ML estimates (not simulated directly).

When the interface of GaSb with SiSn (12.5% Sn) grown on Zn0.4375Cd0.5625Se(001) is calculated with ML-HSE06+SOC (remark: this method failed a lab check), the electron barrier from the first layer into the second is -0.75 eV.
We ran ML-HSE06+SOC on the interface of Zn0.125Mg0.875S0.875Se0.125 with InGaAs (12.5% In) grown on GaAs(001) (remark: this method failed a lab check) and found that its electron barrier from the first layer into the second is -0.60 eV.
We ran ML-HSE06+SOC on the interface of ZnCdTe (18.75% Zn) with HgCdTe (18.75% Hg) grown on CdSe0.0625Te0.9375(001) (remark: this method failed a lab check) and found that its electron barrier from the first layer into the second is -0.30 eV.
When Hg0.625Cd0.375S/AlAs0.6875Sb0.3125 on InP(110) is calculated with ML-HSE06+SOC (remark: this method failed a lab check), the electron barrier from the first layer into the second is 1.40 eV.
We ran ML-HSE06+SOC on GaAs0.0625P0.9375/In0.3125Al0.6875P on InAs0.6875P0.3125(001) (remark: this method failed a lab check) and found that its electron barrier from the first layer into the second is 0.28 eV.
We ran ML-HSE06+SOC on Al0.3125Ga0.6875As/AlAs0.3125P0.6875 on Al0.8125Ga0.1875P(001) (remark: this method failed a lab check) and found that its electron barrier from the first layer into the second is -0.51 eV.
When the interface of GaAsSb (93.75% Sb) with GaAs grown on InP(001) is calculated with ML-HSE06+SOC (remark: this method failed a lab check), the electron barrier from the first layer into the second is -0.60 eV.
We ran ML-HSE06+SOC on the interface of GaAsSb (50% Sb) with In0.625Al0.3125Ga0.0625As grown on InP(110) (remark: this method failed a lab check) and found that its electron barrier from the first layer into the second is -0.17 eV.